crystal, symmetry, functional, result
triclinic ZnMgSr4Te2O12, P-1, ML-r2SCAN, hole mass 2.16 m0
triclinic AuCs4H2Cl, P1, ML-r2SCAN+rVV10, hole mass 2.19 m0
Li3Tl2Sn8Br7Cl14, Pm, ML-r2SCAN+rVV10, hole mass 1.10 m0
C32H24Cl2Mn2N4O6, P-1, ML-r2SCAN+rVV10, hole mass 24.6 m0
triclinic Ca2Sn6H5C5Br21, P-1, ML-r2SCAN+rVV10, hole mass 2.78 m0
triclinic Si19H12O2V, P-1, ML-r2SCAN+rVV10, hole mass 2.50 m0
Cs2TeBr2Cl4, P-3m1, ML-r2SCAN+rVV10, hole mass 1.67 m0
rhombohedral ScCu3Te3, R-3, ML-r2SCAN, hole mass 0.301 m0
rhombohedral Zr3La4O12, R-3, "ML-r2SCAN, averaged at 300 K, over all directions", mean hole effective mass mh* 4.1 m0
triclinic K3Cr(NH3)6(CN)6·2H2O, P-1, ML-r2SCAN+rVV10, hole mass 20.7 m0
cubic FeHfLiAs, F-43m, ML-r2SCAN, hole mass 1.07 m0
triclinic PtZr3Ca3SrO12, P1, ML-r2SCAN+U, hole mass 3.9 m0
KYTeSe, R3m, ML-r2SCAN+rVV10, hole mass 0.59 m0
tetragonal BeLiAsO4, I-4, ML-r2SCAN, hole mass 4.4 m0
monoclinic Ba6H30RhC22Cl5, C2/m, ML-r2SCAN+rVV10, hole mass 4.3 m0
tetragonal SnP2N4, I-4, ML-r2SCAN+rVV10, hole mass 1.25 m0
Ca2SrO5, R3c, "ML-r2SCAN, averaged at 300 K, over all directions", mean hole effective mass mh* 3.4 m0
trigonal HfGa2ZnS6, P-3m1, ML-r2SCAN+rVV10, hole mass 1.09 m0
orthorhombic Mo4HgCu3Nb3S14, Cmc21, ML-r2SCAN, hole mass 1.72 m0
triclinic Pd2LiNaRbCsCl8, P-1, ML-r2SCAN+rVV10, hole mass 9.0 m0
tetragonal Ti2Zn2SrO7, P42/mnm, ML-r2SCAN, hole mass 2.46 m0
rhombohedral GeSe2S6, R3, "ML-HSE06 with spin-orbit coupling where it matters, averaged at 300 K, over all directions", ⟨mh*⟩ (HSE06) 1.62 m0
monoclinic samarium orthovanadate, P21/c, ML-r2SCAN, hole mass 4.7 m0
monoclinic ZrAgTlTe3, P21, ML-r2SCAN+rVV10, hole mass 0.45 m0
rhombohedral ZrGa3Y3Se8, R-3m, ML-r2SCAN+rVV10, hole mass 0.253 m0
C7H14N4O3, P-1, ML-r2SCAN+rVV10, hole mass 9.9 m0
monoclinic PtRb2F8, C2/m, ML-r2SCAN, hole mass 20.3 m0
monoclinic TaGaCa2O6, P21/c, ML-r2SCAN, hole mass 3.8 m0
monoclinic ZnHgCuAgBr6, C2, ML-r2SCAN+rVV10, hole mass 2.89 m0
monoclinic GdY2Li3S6, C2/m, ML-r2SCAN, hole mass 1.06 m0
SbP3H4Cl4F12, Fmm2, "ML-HSE06 with spin-orbit coupling where it matters, averaged at 300 K, over all directions", ⟨mh*⟩ (HSE06) 10.6 m0
Mg2SnBr6, P-31m, ML-r2SCAN+rVV10, hole mass 0.93 m0